# Learned estimates of DFT results for materials that may not exist (not simulated directly)

compound; space group; functional; Abbe number
Ti7Mo(CO3)16; P-1; ML-r2SCAN shifted to the HSE06 gap; 12
Mg₂MnF₆; P-31m, No. 162; ML-r2SCAN+U shifted to the HSE06 gap; 102